Machine-learning estimates for materials that may not exist (not calculations).

ML-r2SCAN gives ZrSi2O6 [No. 162] (remark: without LO-TO splitting) a maximum zone-center phonon frequency (no LO-TO splitting) of 852 cm⁻¹.

ML-r2SCAN gives amorphous SiO2/HfO2 with an oxide layer of 50% Al and 50% Sm (remark: a learned potential made the glass; this method failed a lab check; the HfO2 is largely crystalline) a change in threshold voltage of -0.253 V.